Estimated by a model fitted to DFT

formula	functional	remark	work of separation [J/m²]
Fm-3m Cu(110) on Pm-3m RuAl(100)	ML-r2SCAN+rVV10	-	4.05
Fm-3m LaS(100)/I4/mmm WSi2(001) interface	ML-r2SCAN+rVV10	-	1.99
Pm-3m TiIr3(111)/I4/mcm Pt3Ge(101) interface	ML-r2SCAN+rVV10	-	4.69
Cmcm SrSn(111)/Cmc21 WP2(010) interface	ML-r2SCAN+rVV10	-	1.32
Pmmn TaNi3(010)/P63/mmc Ru(0001) interface	ML-r2SCAN+rVV10	-	5.01
P-3m1 PtS2(0001) on P63mc GaN(0001)A	ML-r2SCAN+rVV10	-	1.55
R-3m CuGaO2(01-12) on I-42d CdSnP2(100)	ML-r2SCAN+rVV10	-	0.67
P6/mmm ThNi2(0001)/Pnma Sr3GeO(100) interface	ML-r2SCAN+rVV10	this method failed a lab check: work of separation	1.83
I41/amd Sn(110)/P63/mmc Ti3SiC2(0001) interface	ML-r2SCAN+rVV10	-	3.39
P-3m1 TiS2(0001)/P63mc BeO(0001)A interface	ML-r2SCAN+rVV10	-	0.31
I-43d Y2C3(100)/P4/nmm PrOCl(001) interface	ML-r2SCAN+rVV10	this method failed a lab check: work of separation	0.63
Pmc21 ScAlN2(010) [wurtzite (10-10)]/I41/a HfGeO4(001) interface	ML-r2SCAN+rVV10	-	1.79